Properties predicted by machine learning for materials that may not exist

amorphous Ge84Y16 oxynitride with 65% N by ML-r²SCAN+rVV10 (remark: a learned potential made the glass) -> dens. 4.95 g/cm³
amorphous Al48Ti40La12 oxide by ML-DFT-r2SCAN (remark: a learned potential made the glass) -> zero-frequency dielectric constant 17.5
rhombohedral sodium metaniobate [R-3, #148] by ML-r²SCANh -> static εr 12.9
hexagonal NdCdGa [P-62m, #189] by ML-DFT-PBEsol (remark: 4f levels left out) -> estimated E_gap 0.00 eV
Mg24AlCu10SiPd3 [P-42m] by ML-DFT-r2SCAN -> shear modulus 32.6 GPa
monoclinic As2SeSO8F2 [P2, #3] by ML-r²SCAN+U -> estimated E_gap 4.10 eV
cubic zinc sulfide (110)/AlInP2(100) [zincblende (110)] stack by ML-r²SCAN+rVV10 with HSE06 band edges -> valence band offset (film relative to the substrate) -0.97 eV
KW3Te3 [P63/m], (10-10) surface by ML-r²SCAN+rVV10 -> surface formation energy 0.29 J/m2